Estimated by a model fitted to DFT

Q: What does estimated r2SCAN+rVV10 give for a film of BeTe (110) on Ca3SnO (110)?
A: The work of separation is 0.5 J/m².

Task: estimate the estimated r2SCAN+rVV10 result for C2/m Hf2Te(100) on Pnma TiB(001).
Answer: work of separation 2.4 J/m²

Task: estimate the estimated r2SCAN+rVV10 result for a film of Bi12SiO20 (110) on KMgF3 (110).
Answer: work of separation 0.49 J/m²

Q: What does estimated r2SCAN+rVV10 give for a film of TiIr3 (110) on TiAlN2 (110) [rock salt (100)]?
A: The work of separation is 3.14 J/m².

Task: estimate the estimated r2SCAN+rVV10 result for Pm-3m ErMg(111) on P63mc PbI2(0001) (remark: this method failed a lab check: work of separation).
Answer: work of separation 1.48 J/m²

Task: estimate the estimated r2SCAN+rVV10 result for a film of Ge (100) on HgF2 (110).
Answer: work of separation 1.93 J/m²

Q: What does estimated r2SCAN+rVV10 give for a film of TmN (100) on PbI2 (0001)?
A: The work of separation is 0.33 J/m².

Q: What does estimated r2SCAN+rVV10 give for a film of Nb3Au (110) on Cu2GeS3 (010) (remark: this method failed a lab check: work of separation)?
A: The work of separation is 3.49 J/m².

Task: estimate the estimated r2SCAN+rVV10 result for a film of ZrNi3 (10-11) on Na2HgO2 (110) (remark: this method failed a lab check: work of separation).
Answer: work of separation 2.91 J/m²

Q: What does estimated r2SCAN+rVV10 give for a Pd (001) coating on IrO2 (101) (rutile type) (remark: this method has passed no lab check, and failed one on pairs that react)?
A: The work of separation is 2.52 J/m².

Q: What does estimated r2SCAN+rVV10 give for a film of MoP (0001) on Bi2GeO5 (110) (remark: this method failed a lab check: work of separation)?
A: The work of separation is 2.2 J/m².

Q: What does estimated r2SCAN+rVV10 give for a film of LuRh2 (111) on InSb (111)A (remark: this method failed a lab check: work of separation)?
A: The work of separation is 2.43 J/m².

Task: estimate the estimated r2SCAN+rVV10 result for a film of Fe (100) on TlInSe2 (110) (remark: this method failed a lab check: work of separation).
Answer: work of separation 1.82 J/m²

Task: estimate the estimated r2SCAN+rVV10 result for P63/mmc Ti2InN(0001) on R-3m B6O(01-12) (remark: this method failed a lab check: work of separation).
Answer: work of separation 4.47 J/m²

Task: estimate the estimated r2SCAN+rVV10 result for a film of Al (100) on cubic SrZrO3 (110) (remark: this method failed a lab check: work of separation).
Answer: work of separation 1.4 J/m²

Task: estimate the estimated r2SCAN+rVV10 result for a film of NbFeSb (110) on BAs (110).
Answer: work of separation 2.01 J/m²

Task: estimate the estimated r2SCAN+rVV10 result for a film of InP (110) on TaRuSb (110).
Answer: work of separation 2.33 J/m²

Q: What does estimated r2SCAN+rVV10 give for a La (111) coating on HfSi (111) (FeB type) (remark: this method has passed no lab check, and failed one on pairs that react)?
A: The work of separation is 2.52 J/m².

Q: What does estimated r2SCAN+rVV10 give for a film of AlB2 (0001) on cubic HfO2 (111) (remark: this method failed a lab check: work of separation)?
A: The work of separation is 1.01 J/m².

Task: estimate the estimated r2SCAN+rVV10 result for a film of IrO2 (110) on ThNiSn (100) (remark: this method failed a lab check: work of separation).
Answer: work of separation 3.61 J/m²

Q: What does estimated r2SCAN+rVV10 give for a film of TiO2 (112) (I41/amd) on Er2O2Se (01-11)?
A: The work of separation is 0.85 J/m².

Task: estimate the estimated r2SCAN+rVV10 result for a film of CuAl (10-1) on RuSb2 (010) (remark: this method failed a lab check: work of separation).
Answer: work of separation 1.61 J/m²

Task: estimate the estimated r2SCAN+rVV10 result for P63/mmc Ru(0001) on Fm-3m Ir(110).
Answer: work of separation 5.21 J/m²

Task: estimate the estimated r2SCAN+rVV10 result for a film of Zr5Si3 (10-10) on RbHoO2 (10-11) (remark: this method failed a lab check: work of separation).
Answer: work of separation 1.49 J/m²

Task: estimate the estimated r2SCAN+rVV10 result for a Sc (0001) coating on TiSi (210) (FeB type) (remark: this method has passed no lab check, and failed one on pairs that react).
Answer: work of separation 3.03 J/m²

Q: What does estimated r2SCAN+rVV10 give for a film of TiB2 (10-11) on rhombohedral Ga2O3 (0001) (remark: this method failed a lab check: work of separation)?
A: The work of separation is 1.81 J/m².

Q: What does estimated r2SCAN+rVV10 give for a film of Mo5Si3 (101) on Pt2Ge3 (100)?
A: The work of separation is 3.48 J/m².

Task: estimate the estimated r2SCAN+rVV10 result for a film of Pt2Si (101) on NiSb (10-10).
Answer: work of separation 1.67 J/m²

Q: What does estimated r2SCAN+rVV10 give for a film of NbP (103) on Mo2B (211)?
A: The work of separation is 3.77 J/m².

Task: estimate the estimated r2SCAN+rVV10 result for a film of Sr3Ti2O7 (001) on SnSe2 (0001).
Answer: work of separation 0.42 J/m²

Task: estimate the estimated r2SCAN+rVV10 result for a film of Ta (110) on GaSb (110) (remark: this method failed a lab check: work of separation).
Answer: work of separation 2.54 J/m²

Q: What does estimated r2SCAN+rVV10 give for a film of HfSi (001) on Er2O2Se (0001) (remark: this method failed a lab check: work of separation)?
A: The work of separation is 1.89 J/m².